Approximate values: calculated results with some random noise added.

The short answer is that the approximate r2SCAN meta-GGA lowest energy found relative to the nearest pair (charge +2, 5.13 Å apart) for Zr replacing In neighboring Zr replacing In (Zr_In–Zr_In) in cubic indium sesquioxide is -0.19 eV.
With the approximate HSE06 + SOC functional, the hole barrier from the first layer into the second for the junction between Ge1−xSnx (x = 0.09375) and Si0.5Ge0.375Sn0.125 on Ge(001) works out to 0.6 eV.
In approximate HSE06 + SOC, the segregation energy from the bulk associated with an amorphous Ti0.50Ge0.50 contact on Ge (sample 2) with In at void site 3 of the film, next to 2 Ti and 8 Ge atoms is about -0.15 eV.
For a system consisting of a vacancy of O next to a vacancy of O in wurtzite ZnO (P63mc), the approximate HSE06 hybrid DFT metastable transition level below conduction band (+2/+1) is about -0.19 eV.
With the approximate r2SCAN with HSE06 band edges functional, the hole barrier for the interface between YRh5 and diamond(100) (remark: this method failed its lab check) works out to 1.40 eV.
Approximate r2SCAN meta-GGA | I in the Ru matrix (T = 450 K) | free energy of segregation to grain boundaries | about -1.53 eV
For the hole barrier from the first layer into the second for LaInO3/BiScO3 on BiScO3(001), the approximate dielectric-dependent hybrid + SOC value is about -0.68 eV.
This section concerns the WSe2/PbBi2Te4 vdW heterojunction (remark: this method failed a lab check: barrier for holes), whose hole barrier from the lower sheet into the upper in approximate r2SCAN+rVV10 with HSE06 band edges is -0.63 eV.
Going by approximate HSE06 hybrid DFT, the segregation energy (from the interior of Si0.5Ge0.5) for the Si0.5Ge0.5/Si(110) heterojunction with Na incorporated interstitially at the interface (1.19·10¹⁴ at./cm²) (remark: the alloy is an ordered stand-in) should be about 0.0 eV.
The table lists the approximate dielectric-dependent hybrid + SOC electron barrier from the first layer into the second for the junction between SrZrxTi1−xO3 (x = 0.75) and PbHfO3 on SrZr0.75Ti0.25O3(001) (remark: this method failed a lab check: barrier for electrons) as -0.05 eV.
When substitutional Sb on Ge or Si sites at the Si0.5Ge0.5/Si(111) interface (1.95·10¹⁴ at./cm²) (remark: the alloy is an ordered stand-in) is treated with approximate r2SCAN meta-GGA, the partition energy (inside Si0.5Ge0.5 less inside Si) is about 0.0 eV.
